Surrogate-model predictions

Q: What does ML-estimated r²SCAN+rVV10 give for cubic TaC(100)/trigonal MgBe<sub>2</sub>N<sub>2</sub>(10-11) (remark: this method failed a lab check: work of separation)?
A: The work of separation is 0.72 J/m².

Q: What does ML-estimated r²SCAN+rVV10 give for Pm-3n Nb3Au(111) on R-3m Ge4As2Te7(0001) (remark: this method failed a lab check: work of separation)?
A: The work of separation is 2.8 J/m².

Q: What does ML-estimated r²SCAN+rVV10 give for K(110) on LiYF4(112) (scheelite structure) (remark: this method failed a lab check: a work of adhesion's change between two substrates)?
A: The work of separation is 0.41 J/m².

Task: estimate the ML-estimated r²SCAN+rVV10 result for Nb(110) on CdF2(110) (fluorite structure) (remark: this method failed a lab check: a work of adhesion's change between two substrates).
Answer: work of separation 2.52 J/m²

Q: What does ML-estimated r²SCAN+rVV10 give for tetragonal Cu<sub>2</sub>CdSiTe<sub>4</sub>(001)/cubic TiPtGe(100)?
A: The work of separation is 1.55 J/m².

Task: estimate the ML-estimated r²SCAN+rVV10 result for tetragonal CrO<sub>2</sub>(100)/tetragonal PdS(001) (remark: this method failed a lab check: work of separation).
Answer: work of separation 0.91 J/m²

Q: What does ML-estimated r²SCAN+rVV10 give for tetragonal Nb<sub>3</sub>B<sub>2</sub>(100)/cubic Co(111)?
A: The work of separation is 4.62 J/m².

Q: What does ML-estimated r²SCAN+rVV10 give for tetragonal BaTiO<sub>3</sub>(100)/rhombohedral BaGeF<sub>6</sub>(11-20)?
A: The work of separation is 0.64 J/m².

Q: What does ML-estimated r²SCAN+rVV10 give for Re(0001)/Sb<sub>2</sub>O<sub>3</sub>(100) (remark: this method failed a lab check: a work of adhesion's change between two substrates)?
A: The work of separation is 0.7 J/m².

Q: What does ML-estimated r²SCAN+rVV10 give for orthorhombic Mo<sub>2</sub>C(111)/cubic TbMg(100)?
A: The work of separation is 3.45 J/m².

Task: estimate the ML-estimated r²SCAN+rVV10 result for Pnma Pt2Ge3(100) on P3121 BeF2(10-11) (remark: this method failed a lab check: work of separation).
Answer: work of separation 0.62 J/m²

Q: What does ML-estimated r²SCAN+rVV10 give for Ni(111)/ZrSi(210) (remark: this method has passed no lab check, and failed one on pairs that react)?
A: The work of separation is 3.85 J/m².